Calculated results with some random noise added

A complex of germanium at a zirconium site and substitutional scandium on the zirconium sublattice in monoclinic ZrO2 was studied in approximate HSE06 (remark: the host may rearrange around Ge_Zr–Sc_Zr(+1)), where its pair binding energy at total charge +1 equals -0.42 eV.

Within approximate HSE06, Pt replacing a Si atom paired with an extra, interstitial O atom in silicon is found to have a binding energy (positive if they attract) (Pt_Si(-1) + O_i(0) → Pt_Si–O_i(-1)) of 0.65 eV.

Within approximate HSE06, migration of interstitial cobalt in HfO2 in Pca21 (polar orthorhombic, charge +3) (remark: At the highest saddle the closed shell isn't the lowest electronic state; If the spin changes on the way, to 4 unpaired electrons, the barrier in r2SCAN could be as low as 2.86 eV; If the spin changes on the way, to 4 unpaired electrons, the barrier in HSE06 could be as low as 2.84 eV; If the spin changes on the way, to 2 unpaired electrons, the barrier in r2SCAN in the smaller cell could be as low as 3.11 eV) is found to have a diffusion barrier (along [0 0 1]) of 3.86 eV.

Within approximate HSE06, Ga substituting for Zn next to interstitial H in wurtzite ZnO (remark: at or just beyond a band edge in HSE06) is found to have a (+2/0) level measured from the valence band maximum of 2.37 eV.

Within approximate HSE06, the Ge_Si-H_i complex in β-Si3N4 is found to have a position of the +1/-1 level above the VBM of 3.2 eV.

C substituting for O paired with La on the Al site in α-Al2O3 in R-3c was studied in approximate HSE06 (remark: the host may rearrange around C_O–La_Al(+2)), where its transition level above valence band (+2/0) equals 3.95 eV.

Within approximate HSE06, the Hf_Ge-H_i pair in α-quartz GeO2 in P3121 is found to have a charge-conserving binding energy for Hf_Ge(0) + H_i(+1) → Hf_Ge–H_i(+1) of 0.37 eV.

A complex of substitutional manganese on the gallium sublattice and scandium on the gallium site in wurtzite GaN was studied in approximate HSE06, where its transition level above valence band (+1/0) equals 1.25 eV.

Within approximate r2SCAN, interstitial Sb atoms, q = +5 in La2O3 (hexagonal) is found to have a migration energy (within the (0 0 1) plane) of 1.56 eV.

C occupying one Ge site next to the Sn-on-Ge substitution in germanium was studied in approximate HSE06, where its binding energy (positive if they attract) (between neutral defects) equals 0.1 eV.

Si on In's site next to Si on In's site in zinc-blende InP was studied in approximate HSE06, where its complex binding energy with E_F at mid-gap equals -0.07 eV.

Within approximate HSE06, one Be atom in place of a host Si atom adjacent to Sc substituting for Si in 4H-SiC (remark: Be_Si–Sc_Si can rearrange into a lower defect) is found to have a fixed-charge binding energy for Be_Si(-1) + Sc_Si(-1) → Be_Si–Sc_Si(-2) of 0.22 eV.

A single Te atom replacing As directly beside Cu at a site normally held by Ga in cubic GaAs was studied in approximate HSE06, where its binding energy, neutral complex from neutral partners equals 1.68 eV.

Within approximate HSE06, Te on P's site next to Te on P's site in zinc-blende GaP in F-43m is found to have a pair binding energy for a Fermi level at the valence band's top of -0.27 eV.

The Y_Al-Zr_Al pair in wurtzite AlN was studied in approximate HSE06, where its complex binding energy with E_F at mid-gap equals 0.03 eV.

Within approximate HSE06, a nearest-neighbor pair of hafnium at a silicon site and hafnium in place of one silicon atom in alpha-quartz SiO2 is found to have an energy gain upon Hf_Si(0) + Hf_Si(0) + h⁺ → Hf_Si–Hf_Si(+1) of 0.03 eV.

The N-on-O substitution directly beside P substituting for Si in zircon-type ZrSiO4 was studied in approximate HSE06 (remark: N_O–P_Si(+5) may not be converged; the host may rearrange around N_O–P_Si(+5); the host may rearrange around N_O(+4)), where its binding energy associated with N_O(+4) + P_Si(+1) → N_O–P_Si(+5) equals -1.89 eV.

Within approximate HSE06, Ga migration by the vacancy mechanism in TiO2 in P42/mnm (rutile, on Ti's site, paired with a vacancy of Ti, charge -5) (remark: The guest and the vacancy have formal charges of one sign, so they may repel, and be kept together only by the definition) is found to have a hopping barrier for long-range diffusion (within the (0 0 1) plane) of 1.79 eV.

La substituting for Ca paired with O at a F site in CaF2 in Fm-3m was studied in approximate HSE06, where its reaction energy gain for La_Ca(+1) + O_F(-1) → La_Ca–O_F(0) equals 1.3 eV.

Within approximate HSE06, the 1NN complex of C at a site normally held by N with C substituting for N in sinoite (Si2N2O) is found to have a binding energy (positive if they attract) (C_N(0) + C_N(0) → C_N–C_N(0)) of -0.04 eV.

Within approximate HSE06, the Al_Ga-Zr_Ga complex in beta-Ga2O3 is found to have a binding energy (positive if they attract) (Al_Ga(0) + Zr_Ga(+1) → Al_Ga–Zr_Ga(+1)) of 0.29 eV.

Within approximate r2SCAN, Sb(i) carrying total charge +1 in zinc-blende ZnS is found to have a kinetic barrier to long-range diffusion (in all three dimensions) of 0.77 eV.

Within approximate HSE06, a nearest-neighbor pair of a Zn_In substitution and C replacing an O atom in bixbyite In2O3 (remark: C_O–Zn_In(+5) may not be converged; C_O(+6) may not be converged; the host may rearrange around Zn_In(+1)) is found to have a binding energy (positive if they attract) (Fermi level at the host's own trapped hole's level) of 2.55 eV.

Within approximate HSE06, interstitial H beside substitutional Sc on the Mg sublattice in rock-salt MgO is found to have a binding energy for Sc_Mg(+1) + H_i(+1) → Sc_Mg–H_i(+2) of 0.1 eV.